Surrogate-model predictions for materials that may not exist (not first-principles results).

Calculations on Cl4 Cs5 I1 [Immm] with ML-r²SCAN+rVV10 shifted to the HSE06 gap yield a Abbe number of 39.6.
Calculations on B2 Mg1 O16 W4 [P-1] with ML-r²SCAN shifted to the HSE06 gap yield a Abbe number of 21.9.
With ML-r²SCAN shifted to the HSE06 gap, we obtain for LuAg2AlO4 [P-3m1] a Abbe number of 20.3.
With ML-r²SCAN+U shifted to the HSE06 gap, we obtain for Li2NbOCl4 [Cc] a Abbe number of 14.6.
Calculations on Cl3 Cu1 Fe1 I1 [C2/c] with ML-r²SCAN+rVV10 shifted to the HSE06 gap yield a Abbe number of 4.30.
Calculations on Cl23 Li5 Lu2 Rb3 Sb3 [C2/m] with ML-r²SCAN+rVV10 shifted to the HSE06 gap yield a Abbe number of 21.8.
With ML-r²SCAN shifted to the HSE06 gap, we obtain for TlZnF3 [Pm-3m] a Abbe number of 34.6.
Calculations on CsNaRe2O8 [C2/m] with ML-r²SCAN shifted to the HSE06 gap yield a Abbe number of 33.0.
Calculations on NaIrO3 [P32] with ML-r²SCAN+U shifted to the HSE06 gap yield a Abbe number of 6.8.
Calculations on Ba5Mn5Nb6O6F40 [P21] with ML-r²SCAN shifted to the HSE06 gap yield a Abbe number of 29.6.
With ML-r²SCAN+rVV10 shifted to the HSE06 gap, we obtain for As2 H16 I6 In2 Sb10 [Pm] a Abbe number of 6.3.
Calculations on RbInIF3 [C2/m] with ML-r²SCAN shifted to the HSE06 gap yield a Abbe number of 27.6.
With ML-r²SCAN+rVV10 shifted to the HSE06 gap, we obtain for O6 S1 Zn3 [Cmcm] a Abbe number of 55.4.
Calculations on Bi1 F7 Pb1 [P2_1/c] with ML-r²SCAN shifted to the HSE06 gap+SOC yield a Abbe number of 13.9.
With ML-r²SCAN+rVV10 shifted to the HSE06 gap, we obtain for C26H30N8NiS4 [P-1] a Abbe number of 16.6.
With ML-r²SCAN+rVV10 shifted to the HSE06 gap, we obtain for C12H18Cl2I2O2 [P-1] a Abbe number of 26.5.
Calculations on F7 Sr1 V1 [P2_1/m] with ML-r²SCAN shifted to the HSE06 gap yield a Abbe number of 26.4.
Calculations on Cs1 O4 Sc1 Si1 [P2_1] with ML-r²SCAN+rVV10 shifted to the HSE06 gap yield a Abbe number of 54.2.
With ML-r²SCAN+U shifted to the HSE06 gap, we obtain for Cu2Fe3Ta(PO4)6 [P1] a Abbe number of 22.3.
Calculations on K1 Mn8 O20 Sr1 V4 [Pnma] with ML-r²SCAN+U shifted to the HSE06 gap yield a Abbe number of 11.3.
With ML-r²SCAN+rVV10 shifted to the HSE06 gap, we obtain for I2 S2 U1 [C2/m] a Abbe number of 10.0.
Calculations on Al3 Bi1 Li4 S8 [R-3m] with ML-r²SCAN+rVV10 shifted to the HSE06 gap yield a Abbe number of 14.2.
Calculations on CoGa2GeO6 [C2/c] with ML-r²SCAN+U shifted to the HSE06 gap yield a Abbe number of 35.8.
Calculations on Cs1 H1 Hf2 O4 [P2_1/c] with ML-r²SCAN+rVV10 shifted to the HSE06 gap yield a Abbe number of 40.8.